{"formula": "CaSb4S7", "sg": "P-3m1", "xc": "ML-r2SCAN and r2SCAN+rVV10", "static permittivity": 104}
{"formula": "Mg4Si3As6Te", "sg": "R3", "xc": "ML-r2SCANh", "static permittivity": 9.9}
{"formula": "GaB3O6", "sg": "R3", "xc": "ML-r2SCAN+U", "static permittivity": 8.1}
{"formula": "Rb2HfF6", "sg": "C2/c", "xc": "ML-r2SCAN", "static permittivity": 7.6}
{"formula": "Ta2ZnO6", "sg": "P321", "xc": "ML-r2SCAN", "static permittivity": 46.6}
{"formula": "SrRaSeS", "sg": "R3m", "xc": "ML-r2SCAN and r2SCAN+rVV10", "static permittivity": 11.3}
{"formula": "ScBiBa2O6", "sg": "P21/c", "xc": "ML-r2SCAN", "static permittivity": 25.4}
{"formula": "Ca2InTaO6", "sg": "P21/c", "xc": "ML-r2SCAN", "static permittivity": 24.2}
{"formula": "CeZrN2Te", "sg": "P21/m", "xc": "ML-r2SCAN", "static permittivity": 32.6}
{"formula": "Nb3InO8", "sg": "P21/m", "xc": "ML-r2SCAN", "static permittivity": 38.4}
{"formula": "Cu3V2O4F6", "sg": "P63", "xc": "ML-r2SCAN+U and HSE06", "static permittivity": 10.8}
{"formula": "TbMoO4F", "sg": "P21/c", "xc": "ML-r2SCAN", "static permittivity": 9.9}
{"formula": "Ge8Sb7PS8", "sg": "I-4", "xc": "ML-r2SCAN and r2SCAN+rVV10", "static permittivity": 15.7}
{"formula": "Mg5CaAs4", "sg": "P-3m1", "xc": "ML-r2SCAN", "static permittivity": 19.3}
{"formula": "Cu2SiO3", "sg": "Pmn21", "xc": "ML-r2SCANh", "static permittivity": 7.9}
{"formula": "CoSnF6·6H2O", "sg": "P-1", "xc": "ML-r2SCAN+U and HSE06", "static permittivity": 4.99}
{"formula": "ordered InSb0.5P3.5", "sg": "P21/c", "xc": "ML-r2SCAN", "static permittivity": 18.2}
{"formula": "Sc2Cu3YS6", "sg": "R3", "xc": "ML-r2SCAN", "static permittivity": 18.4}
{"formula": "RhBiTeO6", "sg": "P-31c", "xc": "ML-r2SCAN", "static permittivity": 22.1}
{"formula": "AlMn2B3O8", "sg": "P31m", "xc": "ML-PBEsol+U", "static permittivity": 9.4}
{"formula": "MgHo2GeO6", "sg": "Pca21", "xc": "ML-HSE06", "static permittivity": 12.2}
{"formula": "SnPbCa2Te4", "sg": "P4/mmm", "xc": "ML-r2SCAN", "static permittivity": 102}
{"formula": "MoCrPbO6", "sg": "P42nm", "xc": "ML-r2SCAN+U and HSE06", "static permittivity": 27.8}
{"formula": "Hg2BrF2", "sg": "P-1", "xc": "ML-r2SCAN and r2SCAN+rVV10", "static permittivity": 13.6}
{"formula": "Ti6IrRu4Se16S2", "sg": "P-1", "xc": "ML-r2SCAN and r2SCAN+rVV10", "static permittivity": 29.6}
{"formula": "Mg2Ba9Te9S2", "sg": "C2/m", "xc": "ML-r2SCAN", "static permittivity": 13.0}
{"formula": "GaCu2LaBa2O7", "sg": "Pnma", "xc": "ML-r2SCAN and HSE06", "static permittivity": 16.5}
{"formula": "Be2Cd3P3F", "sg": "P21/m", "xc": "ML-HSE06", "static permittivity": 19.3}
{"formula": "NiFe8Cd3O16", "sg": "P21/c", "xc": "ML-r2SCAN+U and HSE06", "static permittivity": 15.4}
{"formula": "K2GeO3", "sg": "Cmme", "xc": "ML-r2SCAN", "static permittivity": 7.7}
{"formula": "CdK3Cl5", "sg": "I4/mcm", "xc": "ML-r2SCAN and r2SCAN+rVV10", "static permittivity": 6.8}
{"formula": "Mo3CrMg4O16", "sg": "C2/m", "xc": "ML-r2SCAN", "static permittivity": 8.2}